Surrogate-model predictions

Compound, Method, Work of separation [J/m²]
tetragonal TiAl(001) on rhombohedral Ni3S2(01-12), ML-estimated r2SCAN+rVV10, 4.1
rhombohedral Ga2O3(10-11) on trigonal SnS2(0001), ML-estimated r2SCAN+rVV10, 0.3
cubic BaZrO3(110) on cubic InAs(110), ML-estimated r2SCAN+rVV10, 1.1
tetragonal MgH2(100) on orthorhombic BaZnOS(110), ML-estimated r2SCAN+rVV10, 1.4
orthorhombic CaTi2O4(001) on cubic Ta(110), ML-estimated r2SCAN+rVV10, 2.6
R-3m NaErS2(10-11) on Pnma MoO3(100), ML-estimated r2SCAN+rVV10, 0.6
P63/mmc YCuO2(10-10) on R-3m CuInO2(01-12), ML-estimated r2SCAN+rVV10, 1
cubic Fe(110) on W(110) [Pm-3n], ML-estimated r2SCAN+rVV10, 5